Approximate values from a learned model for known or invented materials (not simulated directly)

## MgS/ZnSe0.4375Te0.5625 on ZnSe(110)
ML-HSE06 + spin-orbit coupling results
remark: this method failed a lab check
ΔE$_v$ (MgS relative to ZnSe$_{0.4375}$Te$_{0.5625}$): -2.39 eV